# Properties predicted by machine learning for materials that may not exist

With ML-r2SCAN, we obtain for the hafnium scandium lead chloride HfSc$_7$PbCl$_{14}$ (P2$_1$) a shear sound velocity of 2.16 km/s.